K2Ta3F9 (space group No. 12) by ML-DD-r2SCANH with spin-orbit coupling -> estimated E_g 4.00 eV
CsMg2CoCl7 (space group No. 111) by ML-DD-RSH-CAM with spin-orbit coupling -> estimated E_g 6.89 eV
MgTiIrAl (space group No. 216) by ML-DFT-HSE06 -> estimated E_g 1.53 eV
Ta2O3F3 (space group No. 199) by ML-DFT-HSE06 -> estimated E_g 0.10 eV
Sr2NiNbO6 (space group I4/m) by ML-DFT-HSE06 -> estimated E_g 1.30 eV
K3DyTe2P4O17 (space group No. 6) by ML-GW (G0W0@r2SCAN) (remark: 4f levels left out) -> estimated E_g 6.21 eV
W3Si2O13 (space group R-3) by ML-DFT-HSE06 -> estimated E_g 3.83 eV
YAgSe2 (space group P3m1) by ML-DFT-HSE06 -> estimated E_g 2.44 eV
Na4La3BiS8 (space group No. 166) by ML-DFT-HSE06 -> estimated E_g 3.25 eV
NaTlRuCl6 (space group No. 149) by ML-DFT-HSE06 -> estimated E_g 1.50 eV
MoGaTa (space group No. 109) by ML-DFT-HSE06 -> estimated E_g 0.00 eV
CaZrTi2O7 (space group C2) by ML-DFT-HSE06 -> estimated E_g 5.49 eV